Rough figures, taken from calculations and perturbed at random

beta-Ga2O3 in C2/m, substitutional Fe on the Ga site and Mg on the Ga sublattice side by side | approximate HSE06 | E(0/-1) − E_VBM: 1.31 eV
4H-SiC, C on Si's site next to a vacancy of Si | approximate HSE06 (remark: C_Si–v_Si can rearrange into a lower defect) | thermodynamic -1/-2 level above the valence band: 2.18 eV
monoclinic HfO2, S atom occupying an O site | approximate HSE06 | transition level above valence band (0/-1): 5.69 eV
hexagonal GaN, nearest-neighbour pair of P occupying one N site and an interstitial F atom | approximate HSE06 | thermodynamic +3/+1 level above the valence band: 0.9 eV
alpha-quartz SiO2 in P3221, nearest-neighbor pair of Hf at a Si site and B replacing a Si atom | approximate HSE06 | location of ε(0/-1) above the valence band edge: 2.11 eV
monoclinic ZrO2 in P21/c, C_O-H_i pair | approximate HSE06 (remark: C_O–H_i(+5) may not be converged) | (+5/+3) level measured from the valence band maximum: 2.5 eV
beta-Si3N4 in P63/m, B_Si-O_N complex | approximate HSE06 | transition level above valence band (0/-2): 4.72 eV
h-BN, Mg on B's site next to Si on B's site | approximate HSE06 (remark: the host may rearrange around Mg_B–Si_B(-1)) | (0/-1) level measured from the valence band maximum: 3.58 eV
Hf0.5Zr0.5O2 in hafnia's polar orthorhombic form, with Hf and Zr in alternate (001) planes, Ti substituting for Hf and H at an interstitial site side by side | approximate HSE06 | energy of the -2/-3 transition above the valence band top: 5.19 eV
wurtzite ZnO, Ag substituting for Zn next to a S atom occupying an O site | approximate HSE06 | +3/0 ionization level above the VBM: 1.32 eV
CaF2 in Fm-3m, O occupying one F site adjacent to one Na atom in place of a host Ca atom | approximate HSE06 | energy of the -1/-2 transition above the valence band top: 5.36 eV
alpha-Al2O3 in R-3c, complex of calcium on the aluminum site and the oxygen vacancy | approximate HSE06 (remark: at or just beyond a band edge in HSE06) | -1/-2 level, VBM-referenced: 8.39 eV
diamond, Al_C-V_C pair | approximate HSE06 (remark: Al_C–v_C(-3) may not be converged) | thermodynamic -2/-3 level above the valence band: 3.99 eV
rhombohedral LaAlO3, Ca in place of one La atom next to Sr at a La site | approximate HSE06 | transition level for 0/-1 relative to the VBM: 0.34 eV
hexagonal La2O3, Sr at a site normally held by La as a nearest neighbour of Si substituting for La | approximate HSE06 | thermodynamic +1/0 level above the valence band: 0.85 eV
wurtzite AlN, nearest-neighbour configuration of Mg at a site normally held by Al and a single N vacancy | approximate HSE06 | +2/+1 charge-state transition energy above the VBM: 1.23 eV